Cu (001)/Ga2O3 (0001) (corundum structure) | ML-r2SCAN+rVV10 (remark: this method failed a lab check) | work of separation: 1.4 J/m²